Machine-learning estimates, not calculations

Calculations on a cubic MgPd (100)/cubic ZrO2 (111) junction with estimated r2SCAN+rVV10 (remark: this method failed a lab check: work of separation) yield a work of separation W_sep of 1.39 J m⁻². Calculations on a 1T-PtTe2 (0001)/tetragonal BaWO4 (101) junction with estimated r2SCAN+rVV10 (remark: this method failed a lab check: work of separation) yield a work of separation W_sep of 0.28 J m⁻². Calculations on an α-Ga (001)/face-centered cubic Rh (100) junction with estimated r2SCAN+rVV10 yield a work of separation W_sep of 4.36 J m⁻². With estimated r2SCAN+rVV10, we obtain for a face-centered cubic Rh (110)/chalcopyrite CuAlTe2 (110) junction (remark: this method failed a lab check: work of separation) a work of separation W_sep of 2.53 J m⁻². Calculations on a monoclinic CuAl (10-1)/tetragonal Nb3B2 (100) junction with estimated r2SCAN+rVV10 yield a work of separation W_sep of 3.76 J m⁻². Calculations on an orthorhombic Pd2B (010)/cubic PbS (100) junction with estimated r2SCAN+rVV10 (remark: this method failed a lab check: work of separation) yield a work of separation W_sep of 1.19 J m⁻². With estimated r2SCAN+rVV10, we obtain for a cubic TaN (100)/emplectite BiCuS2 (001) junction (remark: this method failed a lab check: work of separation) a work of separation W_sep of 1.48 J m⁻². With estimated r2SCAN+rVV10, we obtain for a hexagonal TaB2 (0001)/cubic AlAs (111)B junction (remark: this method failed a lab check: work of separation) a work of separation W_sep of 3.38 J m⁻². With estimated r2SCAN+rVV10, we obtain for P6422 TaSi2(10-11) on R-3m SmSI(0001) (remark: this method failed a lab check: work of separation) a work of separation W_sep of 0.44 J m⁻². With estimated r2SCAN+rVV10, we obtain for a body-centered tetragonal Pa (110)/hexagonal NiSb (10-10) junction a work of separation W_sep of 2.88 J m⁻². Calculations on a face-centered cubic Rh (110)/tetragonal Ni3P (100) junction with estimated r2SCAN+rVV10 yield a work of separation W_sep of 4.41 J m⁻². Calculations on Pb (001)/brookite-type TiO2 (001) with estimated r2SCAN+rVV10 (remark: this method failed a lab check: a work of adhesion's change between two substrates) yield a work of separation W_sep of 0.44 J m⁻². With estimated r2SCAN+rVV10, we obtain for a cubic ZrIr3 (100)/hexagonal Ho (10-10) junction a work of separation W_sep of 4.94 J m⁻². Calculations on a TiAl3-type NbGa3 (101)/orthorhombic ZrGe2 (010) junction with estimated r2SCAN+rVV10 yield a work of separation W_sep of 2.84 J m⁻². With estimated r2SCAN+rVV10, we obtain for Cd(0001) on YAlO3(001) (orthorhombic perovskite structure) (remark: this method failed a lab check: a work of adhesion's change between two substrates) a work of separation W_sep of 0.63 J m⁻². Calculations on a cubic TiCoSb (100)/tetragonal Ba2CaWO6 (110) junction with estimated r2SCAN+rVV10 yield a work of separation W_sep of 1.67 J m⁻². With estimated r2SCAN+rVV10, we obtain for a cubic ZrRu (100)/matlockite-type NdOCl (001) junction (remark: this method failed a lab check: work of separation) a work of separation W_sep of 0.92 J m⁻². With estimated r2SCAN+rVV10, we obtain for a face-centered cubic Pt (100)/orthorhombic K2Se3 (110) junction (remark: this method failed a lab check: work of separation) a work of separation W_sep of 1.81 J m⁻². With estimated r2SCAN+rVV10, we obtain for a hexagonal Tm (10-11)/antifluorite Rh2P (111) junction a work of separation W_sep of 3.97 J m⁻². Calculations on a body-centered cubic W (100)/monoclinic MgV2O6 (001) junction with estimated r2SCAN+rVV10 (remark: this method failed a lab check: work of separation) yield a work of separation W_sep of 2.84 J m⁻². Calculations on Fd-3m Bi2Ir2O7(111) on P21/c NdCuS2(001) with estimated r2SCAN+rVV10 (remark: this method failed a lab check: work of separation) yield a work of separation W_sep of 1.58 J m⁻². Calculations on an orthorhombic CuSe2 (101)/orthorhombic Te2SO7 (010) junction with estimated r2SCAN+rVV10 (remark: this method failed a lab check: work of separation) yield a work of separation W_sep of 0.17 J m⁻². With estimated r2SCAN+rVV10, we obtain for a cubic Ti2C (110)/cubic CsAu (110) junction (remark: this method failed a lab check: work of separation) a work of separation W_sep of 1.53 J m⁻². Calculations on a rutile-type RuO2 (101)/tetragonal NbRu (110) junction with estimated r2SCAN+rVV10 yield a work of separation W_sep of 4.57 J m⁻². With estimated r2SCAN+rVV10, we obtain for a CsCl-type TiRe (110)/TiSi2 (021) [Cmcm] junction a work of separation W_sep of 4.37 J m⁻². Calculations on an orthorhombic PtGe2 (110)/cubic TbHg (110) junction with estimated r2SCAN+rVV10 yield a work of separation W_sep of 2.11 J m⁻². With estimated r2SCAN+rVV10, we obtain for a tetragonal Hf2Si (001)/tetragonal Mn2Au (001) junction a work of separation W_sep of 3.62 J m⁻². Calculations on a hexagonal Zr5Si3 (10-10)/cubic GaP (110) junction with estimated r2SCAN+rVV10 (remark: this method failed a lab check: work of separation) yield a work of separation W_sep of 2.64 J m⁻². Calculations on P6222 NbGe2(10-10) on P6/mmm LaGa2(10-11) with estimated r2SCAN+rVV10 yield a work of separation W_sep of 2.2 J m⁻². Calculations on an orthorhombic Y3Ge4 (001)/hexagonal Ti (10-10) junction with estimated r2SCAN+rVV10 yield a work of separation W_sep of 3 J m⁻². Calculations on R-3 CrCl3(0001) on F-43m InP(110) with estimated r2SCAN+rVV10 yield a work of separation W_sep of 0.22 J m⁻². With estimated r2SCAN+rVV10, we obtain for an orthorhombic Si2N2O (110)/rhombohedral MgPdF6 (01-12) junction a work of separation W_sep of 1.54 J m⁻².